Estimated by a model fitted to DFT

Crystal & Method & Remark & W_sep [J/m²] \\
\hline
Fm-3m Rh(100) on P21/c SrNb2O6(101) & surrogate r²SCAN+rVV10 & this method failed a lab check: work of separation & 1.53 \\
YB2(10-11) (P6/mmm)/Ni3Si(111) (Pm-3m) & surrogate r²SCAN+rVV10 & - & 3.31 \\